Estimated by a model fitted to DFT

Within ML-estimated r2SCAN+rVV10, P21/c Co2Al9(001) on Fm-3m Pt(100) is found to have a work of separation of 6.5 J m⁻².
cubic TaN (100) deposited on LaAsTe (101) was studied in ML-estimated r2SCAN+rVV10 (remark: this method failed a lab check: work of separation), where its work of separation equals 1 J m⁻².
Within ML-estimated r2SCAN+rVV10, Na (100) deposited on ZrB₁₂ (100) is found to have a work of separation of 1.5 J m⁻².
LuPd (110) deposited on TiS₃ (101̄) was studied in ML-estimated r2SCAN+rVV10 (remark: this method failed a lab check: work of separation), where its work of separation equals 2.5 J m⁻².
Tc (101̄0) deposited on Ti₆Ge₅ (011) was studied in ML-estimated r2SCAN+rVV10, where its work of separation equals 4.3 J m⁻².
a Ni (001)/VN (110) stack was studied in ML-estimated r2SCAN+rVV10 (remark: this method has passed no lab check, and failed one on pairs that react), where its work of separation equals 4.3 J m⁻².
Within ML-estimated r2SCAN+rVV10, P-43m Cu3VS4(110) on F-43m CuI(110) is found to have a work of separation of 0.5 J m⁻².
Be (101̄1) deposited on Mo₃Ge (100) was studied in ML-estimated r2SCAN+rVV10, where its work of separation equals 3.8 J m⁻².
Ti₅Al₂C₃ (0001) deposited on RuAs₂ (010) was studied in ML-estimated r2SCAN+rVV10 (remark: this method failed a lab check: work of separation), where its work of separation equals 4.4 J m⁻².
a Pb (111)/WB (110) stack was studied in ML-estimated r2SCAN+rVV10 (remark: this method has passed no lab check, and failed one on pairs that react), where its work of separation equals 1.5 J m⁻².
Within ML-estimated r2SCAN+rVV10, Gd₂BiO₂ (103) deposited on BiCuS₂ (001) (remark: this method failed a lab check: work of separation) is found to have a work of separation of 1 J m⁻².
rock-salt NbN (100) deposited on ErMg (100) was studied in ML-estimated r2SCAN+rVV10, where its work of separation equals 2.4 J m⁻².